Surrogate-model predictions

monoclinic ZrO2 (P21/c), Ga on Zr's site next to interstitial vanadium (V, which isn't a vacancy) / ML-predicted HSE (remark: shallow levels aren't counted) / transition level above valence band (+3/+2): 0.15 eV
rutile SnO2 (P42/mnm), one Fe atom in an interstitial position and Te on the O sublattice side by side / estimated HSE06 (remark: shallow levels aren't counted) / +5/+4 charge-state transition energy above the VBM: 0.42 eV
4H-SiC, Ti_C-F_i pair / surrogate HSE06 (remark: shallow levels aren't counted) / E(+1/0) − E_VBM: 1.19 eV
wurtzite AlN, missing Al atom paired with interstitial Li / ML-estimated HSE06 (remark: shallow levels aren't counted) / (+1/0) level measured from the valence band maximum: 1.03 eV
BN (F-43m), O_N-Ni_i pair / estimated HSE06 (remark: shallow levels aren't counted) / thermodynamic 0/-1 level above the valence band: 4.43 eV
hexagonal La2O3, nearest-neighbour pair of substitutional P on the La site and Si at a site normally held by La / ML-estimated HSE06 (remark: shallow levels aren't counted) / thermodynamic -1/-3 level above the valence band: 4.57 eV
α-quartz SiO2 (P3221), F_i-O_i complex / surrogate HSE06 (remark: shallow levels aren't counted) / transition level above valence band (+1/0): 0.61 eV
monoclinic HfO2, substitutional Hf on the O site paired with one Al atom in place of a host Hf atom at nearest-neighbour distance / ML-HSE06 (remark: shallow levels aren't counted) / transition level above valence band (+3/+1): 3.44 eV
tetragonal SrTiO3, Si_Sr substitutional defect with Li at an interstitial site as its nearest neighbour / ML-HSE06 (remark: shallow levels aren't counted) / transition level above valence band (+3/+1): 3.01 eV
zinc-blende BAs, Hf on B's site next to interstitial H / ML-estimated HSE06 (remark: shallow levels aren't counted) / ε(+1/0) − E_V: 0.29 eV
monoclinic Ga2O3, complex of Ca at a Ga site and a Re_Ga substitution / ML-predicted HSE06 (remark: shallow levels aren't counted) / 0/-1 ionization level above the VBM: 3.99 eV
C (Fd-3m), complex of a Fe atom at an interstitial site and a Fe interstitial / ML-estimated HSE06 (remark: shallow levels aren't counted) / transition level for 0/-1 relative to the VBM: 4.73 eV
bulk 2H-MoS2, nearest-neighbour pair of La at a site normally held by Mo and Y at a site normally held by Mo / estimated HSE06 (remark: shallow levels aren't counted) / thermodynamic 0/-1 level above the valence band: 0.39 eV
wurtzite ZnO, Ga substituting for O and a single Ag atom replacing Zn side by side / estimated HSE06 (remark: shallow levels aren't counted) / location of ε(+2/+1) above the valence band edge: 1.58 eV
α-Al2O3, Fe_Al substitution paired with P in place of one Al atom / ML-HSE06 (remark: shallow levels aren't counted) / +1/-1 ionization level above the VBM: 5.2 eV
diamond cubic Si, nearest-neighbor pair of an Au atom occupying a Si site and Al replacing a Si atom / ML-estimated HSE06 (remark: shallow levels aren't counted) / thermodynamic +1/0 level above the valence band: 0.13 eV
quartz-type GeO2, C on Ge's site next to Hf on Ge's site / surrogate HSE06 (remark: shallow levels aren't counted) / +1/0 thermodynamic level (from VBM): 0.94 eV
zinc-blende ZnTe, Cl_Te-Li_Zn complex / estimated HSE06 (remark: shallow levels aren't counted) / transition level above valence band (0/-2): 2.13 eV
bixbyite In2O3 (Ia-3), extra, interstitial copper atom beside beryllium replacing an indium atom / ML-estimated HSE06 (remark: shallow levels aren't counted) / transition level above valence band (+2/+1): 0.9 eV
β-Si3N4, Se_N-Mn_i pair / ML-estimated HSE06 (remark: shallow levels aren't counted) / E(0/-1) − E_VBM: 4.83 eV
anatase TiO2 (I41/amd), Sc_Ti-Ni_i pair / ML-HSE06 (remark: shallow levels aren't counted) / energy of the +2/+1 transition above the valence band top: 0.68 eV
zinc-blende ZnSe, 1NN complex of one Cu atom in an interstitial position with Sr occupying one Zn site / estimated HSE06 (remark: shallow levels aren't counted) / transition level above valence band (+1/-1): 2.33 eV
sinoite (Si2N2O), As_N-N_Si complex / estimated HSE06 (remark: shallow levels aren't counted) / +2/+1 charge-state transition energy above the VBM: 0.44 eV
hafnon (HfSiO4), Ga on Si's site next to Sr on Hf's site / surrogate HSE06 (remark: shallow levels aren't counted) / transition level above valence band (+2/+1): 0.08 eV
cubic Sc2O3 (Ia-3), Na_i defect paired with P substituting for O at nearest-neighbour distance / estimated HSE06 (remark: shallow levels aren't counted) / +2/0 level relative to the VBM: 2.46 eV
HfZrO4 (Pc), silicon on the hafnium site beside a F_O substitution, an ordered alloy / ML-predicted HSE06 (remark: shallow levels aren't counted) / ε(-3/-5) − E_V: 5.42 eV
zinc-blende InP, Hf on In's site next to interstitial N / estimated HSE06 (remark: shallow levels aren't counted) / position of the +2/+1 level above the VBM: 0.12 eV
crystalline InGaZnO4, with Ga and Zn ordered in rows, Ta_Zn substitutional defect next to the N interstitial / surrogate HSE06 (remark: shallow levels aren't counted) / location of ε(+2/+1) above the valence band edge: 2.81 eV
rhombohedral LaAlO3 (R-3c), Ba on the Al site paired with Fe substituting for Al / surrogate HSE06 (remark: shallow levels aren't counted) / E(+2/+1) − E_VBM: 0.69 eV
ZrSiO4 (I41/amd), empty Zr lattice site as a nearest neighbour of substitutional Ga on the Zr site / ML-HSE06 (remark: shallow levels aren't counted) / ε(-1/-2) referenced to the valence band edge: 1.85 eV
CuAu-I ordered InGaAs2 (P-4m2), Ca on Ga's site next to a vacancy of Ga, an ordered alloy / estimated HSE06 (remark: shallow levels aren't counted) / 0/-1 ionization level above the VBM: 0.07 eV
wurtzite GaN, C on N's site next to interstitial F / estimated HSE06 (remark: shallow levels aren't counted) / -1/-2 thermodynamic level (from VBM): 1.88 eV